Neural-network predictions

Q: What does ML-r²SCAN give for C and Zr on each other's sites in ZrC [P3m1] (charge: 0)?
A: The energy to exchange two nearby atoms is 13.3 eV.

Q: What does ML-r²SCAN give for the Sr–Ra exchange defect in monoclinic Ra4Sr2Mo2O15 [C2/m, #12] (charge: 0)?
A: The energy to exchange two nearby atoms is 0.2 eV.

Q: What does ML-r²SCAN give for the Nb–W exchange defect in cubic NbW3 [Fm-3m, #225] (charge: 0)?
A: The energy to exchange two nearby atoms is 0.0 eV.

Task: estimate the ML-r²SCAN result for the Lu–Mo exchange defect in monoclinic Lu2MoO6 [P2/c, #13] (charge: 0).
Answer: energy to exchange two nearby atoms 2.6 eV

Q: What does ML-r²SCAN give for the P–Al exchange defect in trigonal AlPO4 [P3_2, #145] (charge: 0)?
A: The energy to exchange two nearby atoms is 2.7 eV.

Task: estimate the ML-r²SCAN+rVV10 result for Pb and Te on each other's sites in Ba4Si5Te12Pb4 [P42/nmc] (charge: 0).
Answer: energy to exchange two nearby atoms 2.0 eV

Q: What does ML-r²SCAN give for the Nb–Sb exchange defect in monoclinic Nb2SbS2 [P2_1/m, #11] (charge: 0)?
A: The energy to exchange two nearby atoms is 4.8 eV.

Q: What does ML-r²SCAN give for the Fe–Al exchange defect in tetragonal Fe2TaAl [I4/mmm, #139] (charge: 0)?
A: The energy to exchange two nearby atoms is 2.6 eV.

Q: What does ML-r²SCAN give for Tc and Mo on each other's sites in Mo4TcSi3 [I4/mcm] (charge: 0)?
A: The energy to exchange two nearby atoms is 0.1 eV.

Task: estimate the ML-r²SCAN result for the Ge–Ni exchange defect in cubic Ni2Zn3Ge [Fd-3m, #227] (charge: 0).
Answer: energy to exchange two nearby atoms 1.5 eV

Task: estimate the ML-r²SCAN result for the N–Br exchange defect in orthorhombic Li6NBr3 [Ibca, #73] (charge: 0).
Answer: energy to exchange two nearby atoms 2.0 eV

Task: estimate the ML-r²SCAN result for the K–O exchange defect in trigonal KY3O4F2 [P-3m1, #164] (charge: 0).
Answer: energy to exchange two nearby atoms 6.6 eV

Q: What does ML-r²SCAN+rVV10 give for the In–Sn exchange defect in cubic In4SnSe4 [Pa-3, #205] (charge: 0)?
A: The energy to exchange two nearby atoms is 0.6 eV.

Task: estimate the ML-r²SCAN+U result for the Ca–In exchange defect in orthorhombic CaIn2O4 [Pnma, #62] (charge: 0).
Answer: energy to exchange two nearby atoms 1.2 eV

Task: estimate the ML-r²SCAN result for the Zr–Sn exchange defect in tetragonal Zr4Zn7Sn4Au [P-42m, #111] (charge: 0).
Answer: energy to exchange two nearby atoms 2.1 eV

Q: What does ML-r²SCAN give for Te and Se on each other's sites in Mg5Se4Te [Immm] (charge: 0)?
A: The energy to exchange two nearby atoms is -0.1 eV.

Task: estimate the ML-r²SCAN result for the Pd–Sb exchange defect in tetragonal HoPdSb2 [P4/nmm, #129] (charge: 0).
Answer: energy to exchange two nearby atoms 2.1 eV

Task: estimate the ML-r²SCAN result for As and Mg on each other's sites in Ba3Mg3Ni3As7 [Cm] (charge: 0).
Answer: energy to exchange two nearby atoms 2.1 eV

Task: estimate the ML-r²SCAN result for the V–W exchange defect in monoclinic Ta3VRu6W7 [C2/m, #12] (charge: 0).
Answer: energy to exchange two nearby atoms -0.4 eV

Q: What does ML-r²SCAN+rVV10 give for Cd and Ge on each other's sites in CdGeP2 [I-42d] (charge: 0)?
A: The energy to exchange two nearby atoms is 1.6 eV.

Q: What does ML-r²SCAN give for Y and Rh on each other's sites in YRh3Si2 [P6/mmm] (charge: 0)?
A: The energy to exchange two nearby atoms is 4.5 eV.

Task: estimate the ML-r²SCAN result for Zn and Rh on each other's sites in Rh6CuZn5 [Immm] (charge: 0).
Answer: energy to exchange two nearby atoms 0.3 eV

Q: What does ML-r²SCAN give for the Gd–Y exchange defect in orthorhombic Gd7YO12 [I2_12_12_1, #24] (charge: 0)?
A: The energy to exchange two nearby atoms is 0.0 eV.

Q: What does ML-r²SCAN give for the Cu–Al exchange defect in triclinic AlFeCu2Te2Se2 [P-1, #2] (charge: 0)?
A: The energy to exchange two nearby atoms is 0.8 eV.